Surrogate-model predictions

{"formula": "Pa-3 PdAs2(100) on Fd-3m HfMo2(100)", "xc": "ML-predicted r²SCAN+rVV10", "work of separation [J/m²]": 3.59}